Estimates for ideal, clean interfaces

{"formula": "Ru(0001) bonded to Mo2N(001)", "xc": "surrogate r2SCAN+rVV10", "remark": "this method has passed no lab check, and failed one on pairs that react", "work of separation [J/m^2]": 4.2}
{"formula": "Cmcm FeAl6(001) on I4/mmm In(110)", "xc": "surrogate r2SCAN+rVV10", "work of separation [J/m^2]": 1.6}
{"formula": "Pm-3m NbIr3(100) on Pm-3m YMg(100)", "xc": "surrogate r2SCAN+rVV10", "work of separation [J/m^2]": 4.6}
{"formula": "Fm-3m Pd(100) on top of P-31c Ti6O(0001)", "xc": "surrogate r2SCAN+rVV10", "work of separation [J/m^2]": 5.7}
{"formula": "Sr(111) on SrVO3(110) (cubic perovskite structure)", "xc": "surrogate r2SCAN+rVV10", "remark": "this method has passed no lab check, and failed one on pairs that react", "work of separation [J/m^2]": 1.5}
{"formula": "I41/amd Sn(100) on P21212 As2SO6(001)", "xc": "surrogate r2SCAN+rVV10", "remark": "this method failed a lab check: work of separation", "work of separation [J/m^2]": 0.3}
{"formula": "Pm-3m TmAu(111) on top of P63mc KSnAs(10-10)", "xc": "surrogate r2SCAN+rVV10", "remark": "this method failed a lab check: work of separation", "work of separation [J/m^2]": 1.5}
{"formula": "I4/mmm TiGa3(101) on Pm-3m AuZn(110)", "xc": "surrogate r2SCAN+rVV10", "work of separation [J/m^2]": 2.4}
{"formula": "CuZn(110) bonded to RuSi(110)", "xc": "surrogate r2SCAN+rVV10", "remark": "this method has passed no lab check, and failed one on pairs that react", "work of separation [J/m^2]": 3}
{"formula": "P63/mmc PdTe(10-10) on top of Im-3m Na(110)", "xc": "surrogate r2SCAN+rVV10", "work of separation [J/m^2]": 1.5}
{"formula": "Im-3m W(110) on top of Pa-3 RuTe2(100)", "xc": "surrogate r2SCAN+rVV10", "remark": "this method failed a lab check: work of separation", "work of separation [J/m^2]": 2.5}
{"formula": "I4/mmm NbGa3(101) on top of Pm-3m HoTl(111)", "xc": "surrogate r2SCAN+rVV10", "work of separation [J/m^2]": 2.7}
{"formula": "Fm-3m Pd(110) on Fm-3m DyH2(111)", "xc": "surrogate r2SCAN+rVV10", "work of separation [J/m^2]": 3.2}
{"formula": "I4/mcm Ni2B(110) on top of P-3m1 CaO2H2(0001)", "xc": "surrogate r2SCAN+rVV10", "remark": "this method failed a lab check: work of separation", "work of separation [J/m^2]": 0.6}
{"formula": "Fm-3m SnF3(111) on top of P63mc GaN(10-10)", "xc": "surrogate r2SCAN+rVV10", "work of separation [J/m^2]": 1.1}
{"formula": "P-3m1 Rb2PtC2(10-10) on P-43m Cu3TaS4(100)", "xc": "surrogate r2SCAN+rVV10", "work of separation [J/m^2]": 0.8}
{"formula": "Im-3m Li(100) on top of P4/mmm NbIr(101)", "xc": "surrogate r2SCAN+rVV10", "work of separation [J/m^2]": 2}
{"formula": "I4/mmm TiH2(112) on Fm-3m ZrB12(100)", "xc": "surrogate r2SCAN+rVV10", "work of separation [J/m^2]": 3.1}
{"formula": "Pm-3m SrHg(100) on top of P42/nmc HfO2(100)", "xc": "surrogate r2SCAN+rVV10", "remark": "this method failed a lab check: work of separation", "work of separation [J/m^2]": 1.2}
{"formula": "CuAu(101) on V-ended SrVO3(001) (cubic perovskite structure)", "xc": "surrogate r2SCAN+rVV10", "remark": "this method has passed no lab check, and failed one on pairs that react", "work of separation [J/m^2]": 1.2}
{"formula": "P21/c Ba2TiO4(001) on top of I4/mmm Cs2HgO2(110)", "xc": "surrogate r2SCAN+rVV10", "work of separation [J/m^2]": 0.6}
{"formula": "P4/mmm FePd(001) on top of I4/mmm OsAl2(001)", "xc": "surrogate r2SCAN+rVV10", "remark": "this method failed a lab check: work of separation", "work of separation [J/m^2]": 3.9}
{"formula": "Fm-3m CsH(100) on Pm-3m CsHgF3(100)", "xc": "surrogate r2SCAN+rVV10", "work of separation [J/m^2]": 2}
{"formula": "Cmcm ZrSi2(010) on top of P63mc ZnS(10-10) [4H polytype]", "xc": "surrogate r2SCAN+rVV10", "remark": "this method failed a lab check: work of separation", "work of separation [J/m^2]": 1.7}